Neural-network predictions (not calculations)

At the ML-r²SCAN with hybrid band edges level, amorphous In0.6Al0.4O1.5 on GaSb (remark: a learned potential made the glass; this method failed a lab check) shows an electron barrier of -0.2 eV. According to ML-r²SCAN with hybrid band edges, amorphous Ti0.6Nb0.4O2.2 on Si (remark: a learned potential made the glass; this method failed a lab check) has an electron barrier of 0.1 eV. According to ML-r²SCAN with hybrid band edges, amorphous Pr0.6Si0.4O1.24N0.31 on 4H-SiC (remark: a learned potential made the glass; this method failed a lab check; 4f levels left out) has an electron barrier of 1.0 eV. According to ML-r²SCAN with hybrid band edges, the a-Y$_{0.8}$Ta$_{0.2}$O$_{1.7}$/GaN interface (remark: a learned potential made the glass; this method failed a lab check) has an electron barrier of 1.6 eV. According to ML-r²SCAN with hybrid band edges, amorphous Ti0.7Hf0.3O2 on monolayer MoS2 (remark: a learned potential made the glass; this method failed a lab check) has an electron barrier of 0.8 eV. At the ML-r²SCAN with hybrid band edges level, amorphous Ta0.6In0.4O1.8N0.2 on Si (remark: a learned potential made the glass; this method failed a lab check) shows an electron barrier of 0.4 eV. According to ML-r²SCAN with hybrid band edges, amorphous Hf0.6In0.4O1.8 on GaN (remark: a learned potential made the glass; this method failed a lab check) has an electron barrier of 0.1 eV. According to ML-r²SCAN with hybrid band edges, the a-Pr$_{0.5}$Sr$_{0.5}$O$_{0.91}$N$_{0.23}$/GaN interface (remark: a learned potential made the glass; this method failed a lab check; 4f levels left out) has an electron barrier of 0.4 eV. At the ML-r²SCAN with hybrid band edges level, amorphous Ga0.9Al0.1O1.5 on monolayer WS2 (remark: a learned potential made the glass; this method failed a lab check) shows an electron barrier of -0.1 eV. At the ML-r²SCAN with hybrid band edges level, amorphous P0.9Al0.1O2.4 on GaN (remark: a learned potential made the glass; this method failed a lab check) shows an electron barrier of 4.9 eV. At the ML-r²SCAN with hybrid band edges level, the a-Be$_{0.9}$Zr$_{0.1}$O$_{1.1}$/MoS$_2$ monolayer interface (remark: a learned potential made the glass; this method failed a lab check) shows an electron barrier of 3.4 eV. According to ML-r²SCAN with hybrid band edges, the a-Pr$_{0.7}$Mg$_{0.3}$O$_{1.35}$/Si$_3$Ge interface (remark: a learned potential made the glass; this method failed a lab check; 4f levels left out) has an electron barrier of 2.0 eV. According to ML-r²SCAN with hybrid band edges, the a-Hf$_{0.7}$Sm$_{0.3}$O$_{1.85}$/InSb interface (remark: a learned potential made the glass; this method failed a lab check; 4f levels left out) has an electron barrier of 3.2 eV. At the ML-r²SCAN with hybrid band edges level, amorphous Pr0.8Nb0.2O1.7 on 4H-SiC (remark: a learned potential made the glass; this method failed a lab check; 4f levels left out) shows an electron barrier of 0.0 eV. At the ML-r²SCAN with hybrid band edges level, the a-Ta$_2$O$_5$/Ge interface (remark: a learned potential made the glass; this method failed a lab check) shows an electron barrier of 1.6 eV. According to ML-r²SCAN with hybrid band edges, the a-Y$_{0.5}$Ga$_{0.5}$O$_{0.91}$N$_{0.39}$/4H-SiC interface (remark: a learned potential made the glass; this method failed a lab check) has an electron barrier of -0.5 eV.